Machine-learning estimates for known or invented materials:

Task: estimate the ML-r2SCAN shifted to the HSE06 gap result for tetragonal CaTiO3 (space group P4mm).
Answer: predicted onset above band gap 0.81 eV